Estimates for ideal, clean interfaces

According to ML-r2SCAN+rVV10, Zr5Te6 (11-20) deposited on Nb4N5 (001) has a work of separation of 1.85 J m-2. At the ML-r2SCAN+rVV10 level, Fm-3m ScSb(100) on P-62m Yb3Si5(10-11) shows a work of separation of 1.04 J m-2. According to ML-r2SCAN+rVV10, WC (10-10) deposited on DyCl3 (001) (remark: this method failed a lab check: work of separation) has a work of separation of 0.22 J m-2. According to ML-r2SCAN+rVV10, TiSi2 (021) [Cmcm] deposited on KErS2 (10-14) (remark: this method failed a lab check: work of separation) has a work of separation of 0.64 J m-2.